Surrogate-model predictions

Compound & Functional & Remark & Result \\
\hline
I4/mcm Ta2Si(112) on P63/mmc La(0001) & ML-r2SCAN+rVV10 & - & ideal work of separation (W_sep) 2.98 J/m^2 \\
OsSb₂ (110) [Pnnm] on GeO₂ (110) [P4₂/mnm] & ML-r2SCAN+rVV10 & - & ideal work of separation (W_sep) 0.49 J/m^2 \\
Fm-3m GdSb(100) on R-3m CaCN2(01-12) & ML-r2SCAN+rVV10 & this method failed a lab check: work of separation & ideal work of separation (W_sep) 0.77 J/m^2 \\
LaMg₃ (110) [Fm3̄m] on V₂AlC (0001) [P6₃/mmc] & ML-r2SCAN+rVV10 & - & ideal work of separation (W_sep) 2.99 J/m^2 \\
Cmcm Sr2Ta2O7(010) on Fd-3m MgAl2O4(100) & ML-r2SCAN+rVV10 & - & ideal work of separation (W_sep) 1.08 J/m^2 \\
Zr(0001) on Ta2C(01−11) (anti-CdI2 structure) & ML-r2SCAN+rVV10 & this method has passed no lab check, and failed one on pairs that react & separation work 4.16 J/m^2 \\
Rh (111) [Fm3̄m] on LaPd₃ (110) [Pm3̄m] & ML-r2SCAN+rVV10 & - & ideal work of separation (W_sep) 3.49 J/m^2 \\
LiI (111) [Fm3̄m] on BaCu₂Se₂ (101) [Pnma] & ML-r2SCAN+rVV10 & - & ideal work of separation (W_sep) 0.85 J/m^2 \\
Pnnm CuSe2(010) on R-3 BaSnF6(10-10) & ML-r2SCAN+rVV10 & this method failed a lab check: work of separation & ideal work of separation (W_sep) 0.2 J/m^2 \\
Fe₄N (100) [Pm3̄m] on Ti (0001) [P6₃/mmc] & ML-r2SCAN+rVV10 & - & ideal work of separation (W_sep) 4.74 J/m^2 \\
Pnma LaInO3(001) on I4/mcm KInTe2(110) & ML-r2SCAN+rVV10 & - & ideal work of separation (W_sep) 1.07 J/m^2 \\
Th (100) [Fm3̄m] on ThGe (100) [Fm3̄m] & ML-r2SCAN+rVV10 & - & ideal work of separation (W_sep) 2.25 J/m^2 \\
ZrSi₂ (001) [Cmcm] on ThN (100) [Fm3̄m] & ML-r2SCAN+rVV10 & - & ideal work of separation (W_sep) 1.99 J/m^2 \\
film of Na (110) on corundum-type Al₂O₃ (112̄0) & ML-r2SCAN+rVV10 & this method failed a lab check: a work of adhesion's change between two substrates & separation work 0.88 J/m^2 \\
I4/mmm MoSi2(101) on P4/mmm BaNb4O6(001) & ML-r2SCAN+rVV10 & - & ideal work of separation (W_sep) 1.52 J/m^2 \\
C2/m Nb2Se(001) on Fm-3m TbN(100) & ML-r2SCAN+rVV10 & this method failed a lab check: work of separation & ideal work of separation (W_sep) 1.48 J/m^2 \\
P63/mmc Ti(10-10) on P4/mmm CoPt(001) & ML-r2SCAN+rVV10 & - & ideal work of separation (W_sep) 5.71 J/m^2 \\
film of Al (001) on NaTaO₃ (010) & ML-r2SCAN+rVV10 & this method failed a lab check: a work of adhesion's change between two substrates & separation work 0.62 J/m^2 \\
P63/mmc CuS(0001) on I-42d CuGaS2(101) & ML-r2SCAN+rVV10 & this method failed a lab check: work of separation & ideal work of separation (W_sep) 0.99 J/m^2 \\
Pbcn MgNb2O6(100) on Pnma LaRhO3(110) & ML-r2SCAN+rVV10 & - & ideal work of separation (W_sep) 2.58 J/m^2 \\
Cd (0001) [P6₃/mmc] on NbRh₃ (100) [Pm3̄m] & ML-r2SCAN+rVV10 & - & ideal work of separation (W_sep) 3.04 J/m^2 \\
Pt₂Si (112) [I4/mmm] on La₂BiO₂ (103) [I4/mmm] & ML-r2SCAN+rVV10 & - & ideal work of separation (W_sep) 1.63 J/m^2 \\
NbSb₂ (201̄) [C2/m] on NaCl (100) [Fm3̄m] & ML-r2SCAN+rVV10 & this method failed a lab check: work of separation & ideal work of separation (W_sep) 0.23 J/m^2 \\
BaAg₅ (101̄0) [P6/mmm] on NaNO₃ (112̄0) [R3̄c] & ML-r2SCAN+rVV10 & this method failed a lab check: work of separation & ideal work of separation (W_sep) 0.92 J/m^2 \\
R-3c CaCO3(0001) on Pnma ScAlO3(110) & ML-r2SCAN+rVV10 & - & ideal work of separation (W_sep) 1.67 J/m^2 \\
P63/mmc Hf(10-10) on Pm-3n V3Sb(100) & ML-r2SCAN+rVV10 & - & ideal work of separation (W_sep) 4.23 J/m^2 \\
P21/m Ta2Se3(10-1) on P-62m SrP(10-10) & ML-r2SCAN+rVV10 & this method failed a lab check: work of separation & ideal work of separation (W_sep) 0.89 J/m^2 \\
Im-3m W(111) on Cmcm CaSO4(001) & ML-r2SCAN+rVV10 & this method failed a lab check: work of separation & ideal work of separation (W_sep) 0.65 J/m^2 \\
TaRu (110) [P4/mmm] on RbPrSe₂ (0001) [R3̄m] & ML-r2SCAN+rVV10 & this method failed a lab check: work of separation & ideal work of separation (W_sep) 0.43 J/m^2 \\
Fm-3m Ir(100) on Im-3m Cs(100) & ML-r2SCAN+rVV10 & - & ideal work of separation (W_sep) 1.71 J/m^2 \\
Ti (0001) [P6₃/mmc] on Ru₅Si₃ (010) [Pbam] & ML-r2SCAN+rVV10 & - & ideal work of separation (W_sep) 5.47 J/m^2 \\
YSi₂ (112̄0) [P6/mmm] on Co (100) [Fm3̄m] & ML-r2SCAN+rVV10 & - & ideal work of separation (W_sep) 3.42 J/m^2 \\